Surrogate-model predictions

orthorhombic TiSi(110)/fcc Ag(111) by estimated r²SCAN+rVV10 → ideal work of separation 2.03 J/m^2
R-3m SrZrN2(10-14) on Pnma Sr3SiO(100) by estimated r²SCAN+rVV10 → ideal work of separation 0.82 J/m^2
Cu₃Au(111) on top of orthorhombic perovskite-structured CaTiO₃(100) by estimated r²SCAN+rVV10 (remark: this method failed a lab check: a work of adhesion's change between two substrates) → ideal work of separation 0.83 J/m^2
cubic V₃Sb(111)/xenotime TbPO₄(100) by estimated r²SCAN+rVV10 (remark: this method failed a lab check: work of separation) → ideal work of separation 1.72 J/m^2
R-3m RbSmSe2(10-14) on R-3m RbDyO2(10-14) by estimated r²SCAN+rVV10 → ideal work of separation 0.62 J/m^2
cubic CoAl(110)/Ruddlesden-Popper Ca₃Ti₂O₇(100) by estimated r²SCAN+rVV10 (remark: this method failed a lab check: work of separation) → ideal work of separation 0.96 J/m^2
Ag(001) on top of cubic perovskite-structured KTaO₃(110) by estimated r²SCAN+rVV10 (remark: this method failed a lab check: a work of adhesion's change between two substrates) → ideal work of separation 0.7 J/m^2
cubic Mo₃Ga(110)/orthorhombic SrGd₂O₄(001) by estimated r²SCAN+rVV10 (remark: this method failed a lab check: work of separation) → ideal work of separation 2.02 J/m^2
β-PbF₂(110)/tetragonal CuInSe₂(110) by estimated r²SCAN+rVV10 → ideal work of separation 0.62 J/m^2
hexagonal YCuO₂(101̄0)/tetragonal ZrO₂(001) by estimated r²SCAN+rVV10 → ideal work of separation 1.83 J/m^2
Pm-3m RbGeI3(100) on Fd-3m Co3O4(100) by estimated r²SCAN+rVV10 → ideal work of separation 1.14 J/m^2
zinc-blende ZnTe(111)B/hexagonal SrIn₂P₂(0001) by estimated r²SCAN+rVV10 → ideal work of separation 1.01 J/m^2
cubic BaNbO₃(100)/CrB-type NiB(010) by estimated r²SCAN+rVV10 → ideal work of separation 2.56 J/m^2
Pm-3m Ti3AlC(110) on P213 PdGa(100) by estimated r²SCAN+rVV10 → ideal work of separation 3.48 J/m^2
Cmcm HfSi2(001) on P63/mmc Ti3Al(10-10) by estimated r²SCAN+rVV10 → ideal work of separation 3.99 J/m^2
L21 Co₂MnAl(100)/cubic BaSnO₃(110) by estimated r²SCAN+rVV10 (remark: this method failed a lab check: work of separation) → ideal work of separation 2.63 J/m^2
P63/mmc Co(0001) on Fm-3m YH2(111) by estimated r²SCAN+rVV10 → ideal work of separation 2.4 J/m^2
bcc W(111)/orthorhombic Sb₂Se₃(100) by estimated r²SCAN+rVV10 (remark: this method failed a lab check: work of separation) → ideal work of separation 2.57 J/m^2
Im-3m Ta(100) on Cmcm TiSi2(010) by estimated r²SCAN+rVV10 → ideal work of separation 4.49 J/m^2
hexagonal WC(101̄0)/monoclinic TiO(201̄) by estimated r²SCAN+rVV10 → ideal work of separation 4.93 J/m^2
Pm-3m TiIr3(111) on Pm-3m ScPt(111) by estimated r²SCAN+rVV10 → ideal work of separation 3.77 J/m^2
Pm-3m TiRu(111) on Im-3m K(110) by estimated r²SCAN+rVV10 → ideal work of separation 1.21 J/m^2
fcc Pt(111)/antifluorite Na₂Te(111) by estimated r²SCAN+rVV10 (remark: this method failed a lab check: work of separation) → ideal work of separation 1.07 J/m^2
β-Mo₂N(101)/C15 MgCu₂(100) by estimated r²SCAN+rVV10 → ideal work of separation 3.66 J/m^2
Fm-3m Rb2O(110) on Pnma LaGaO3(001) by estimated r²SCAN+rVV10 → ideal work of separation 0.94 J/m^2
rhombohedral RbYS₂(101̄4)/orthorhombic SnS(100) by estimated r²SCAN+rVV10 → ideal work of separation 0.44 J/m^2
P-62m Pd2Ge(11-21) on Pm-3m Cu3Au(100) by estimated r²SCAN+rVV10 → ideal work of separation 2.95 J/m^2
Ga(010) on top of scheelite-structured HfGeO₄(112) by estimated r²SCAN+rVV10 (remark: this method failed a lab check: a work of adhesion's change between two substrates) → ideal work of separation 1.37 J/m^2
bcc Li(110)/cubic YSe(100) by estimated r²SCAN+rVV10 → ideal work of separation 0.71 J/m^2
Pm-3m LaMg(110) on I-4 Zr3Te(110) by estimated r²SCAN+rVV10 → ideal work of separation 2.37 J/m^2
hexagonal TiB₂(101̄1)/tetragonal CoSn₂(101) by estimated r²SCAN+rVV10 → ideal work of separation 2.21 J/m^2
CsCl-type ThTe(110)/zinc-blende ZnTe(110) by estimated r²SCAN+rVV10 (remark: this method failed a lab check: work of separation) → ideal work of separation 0.87 J/m^2